# Properties predicted by machine learning for materials that may not exist

* GaCaGe(112) slab in No. 44: ML-RPBE RPBE adsorption energy of N 0.19 eV
* titanium(IV) nitride in No. 62, vacancy-mediated N self-diffusion, ion charge: -3, path: the easiest: ML-HSE06 on a learned potential's paths diffusion energy barrier 1.38 eV
* Zr10Y2Te16Se in No. 164: ML-r2SCAN intraband plasma energy at the r2SCAN level 2.11 eV
* GaZr4C2(10-11) slab in No. 194: ML-r2SCAN surface energy σ 1.96 J/m²
* amorphous silicon aluminum magnesium oxide (Al/(Si+Al+Mg) = 0.37, Mg/(Si+Al+Mg) = 0.09): ML-r2SCAN (remark: a learned potential made the glass) ΔEf -2.98 eV per atom
* Fm-3m Cu(100) on Fm-3m NaI(100), fit 2: ML-r2SCAN+rVV10 with HSE06 band edges (remark: this method failed a lab check) n-type Schottky barrier height 1.65 eV
* K2HgBr4·H2O in Pbam: ML-r2SCAN (remark: without LO-TO splitting) highest phonon wavenumber at q = 0 (without LO–TO splitting) 3699 cm-1
* NbPdZn2 in P4mm, neutral Zn vacancy, Zn-rich: ML-r2SCAN defect formation energy 1.43 eV
* In0.5625Al0.4375As0.9375Sb0.0625/In0.875Al0.125As0.75P0.25 heterojunction, pseudomorphic on InP(110): ML-HSE06 with spin–orbit coupling (remark: this method failed a lab check) electron barrier from In0.5625Al0.4375As0.9375Sb0.0625 into In0.875Al0.125As0.75P0.25 -0.27 eV
* La3CCl5 in No. 15: ML-r2SCAN hole effective mass 6.0 m_0
* In0.8125Ga0.1875As0.6875P0.3125/GaP heterojunction, pseudomorphic on In0.25Al0.75As(001): ML-HSE06 with spin–orbit coupling (remark: this method failed a lab check) electron barrier from In0.8125Ga0.1875As0.6875P0.3125 into GaP 0.37 eV
* amorphous SiO2/HfO2 with an oxide layer of 50% Mo and 50% V: ML-r2SCAN (remark: a learned potential made the glass; this method failed a lab check; the HfO2 is largely crystalline) threshold voltage shift -0.246 V